Surrogate-model predictions for known or invented materials

ML-r2SCAN run on amorphous cobalt-nickel-boron (41 at.% Co, 34 at.% Ni and 25 at.% B) (remark: a learned potential made the glass; the modulus is about 15% above a fully relaxed glass's) finished: E = 166 GPa
ML-PBEsol run on orthorhombic Sr₃ScAl₃O₆(PO₄)₂ in Imma, (013)-oriented surface finished: VBM depth below vacuum = 5.7 eV
ML-r2SCAN run on HoSc(BO3)2 in R-3 finished: ε(0) = 13
ML-r2SCAN run on EuCu3Fe2 in P31m finished: modulus of rigidity (G) = 40 GPa
ML-r²SCAN+rVV10 run on hexagonal La(0001) on a CaSc₂O₄(100) substrate (remark: this method failed a lab check) finished: work of separation (WoS) = 1.2 J/m²
ML-r²SCAN+rVV10 with HSE06 band edges run on monolayer ZrSe₂ on a TiSe₂ electrode (remark: this method failed a lab check) finished: n-type barrier height = 0.5 eV
ML-r²SCAN+U run on tetragonal SrMgF₄ in I4/mcm finished: effective hole mass = 7 mₑ
ML-r2SCAN run on Pt3Ag on amorphous ZrO2 (remark: a learned potential made the glass) finished: rigid work of separation = 1.2 J/m²
ML-r2SCAN run on tetragonal CoCa₄Sn₃ in I4/mmm finished: modulus of rigidity (G) = 27 GPa
ML-r²SCAN+rVV10 run on Mo(100) on a LaCuOSe(102) substrate (remark: this method failed a lab check) finished: work of separation (WoS) = 2.2 J/m²
ML-r2SCAN run on hexagonal Nb₄CP₃ in P6₃/mmc, (101̄1)-oriented surface finished: surface energy = 2.2 J/m²
ML-HSE06 run on monoclinic Hg₃Be₄Te₇ in C2, (130)-oriented surface, from the bulk band edges finished: VBM depth below vacuum = 5.5 eV
ML-HSE06 with spin–orbit coupling run on In0.6875Ga0.3125Sb/InSb on In0.5Al0.5Sb(110) (remark: this method failed a lab check) finished: conduction band lineup (InSb measured from In₀.₆₈₇₅Ga₀.₃₁₂₅Sb) = 0.1 eV
ML-r2SCAN run on orthorhombic MgLaAl in Fdd2, (100)-oriented surface finished: vacuum work function = 3.1 eV
ML-r²SCAN+rVV10 run on Ca₄Bi₂O(001) on a Pr₂O₂S(0001) substrate (remark: this method failed a lab check) finished: work of separation (WoS) = 0.7 J/m²
ML-r²SCAN+rVV10 with HSE06 band edges run on Al(111) on LaPO4(001) (monazite structure) finished: n-type barrier height = 2.5 eV
ML-r²SCANh run on triclinic Zn₇Si₈BiAs₄P₁₂ in P1 finished: E_f = -0.3 eV per atom
ML-r2SCAN run on trigonal Ti₄Ir₃Au₂ in P312 finished: intraband plasma energy at the r2SCAN level = 2.5 eV
ML-r²SCAN+rVV10 with HSE06 band edges run on P-6m2 MoC(11-20) on F-43m BN(100) (remark: this method failed a lab check) finished: n-type barrier height = 3.2 eV
ML-r²SCAN+rVV10 run on monolayer WSi2N4 on VSe2 finished: unrelaxed W_sep = 0.3 J/m²
ML-r2SCAN run on cubic Ca₃AlO₄ in Pm3̄m, (100)-oriented surface finished: surface energy = 0.5 J/m²
ML-r²SCAN+rVV10 with HSE06 band edges run on Fm-3m HgF2(110) on Cmce BaSiN2(010) finished: valence band lineup (HgF₂ measured from BaSiN₂) = -2.2 eV
ML-r2SCAN run on HfPd3 on AlP(001) finished: interface energy per unit area = 1.2 J/m²
ML-r²SCAN+rVV10 run on orthorhombic CuSc₂InS₄ in Cmcm, (170)-oriented surface finished: surface energy = 0.6 J/m²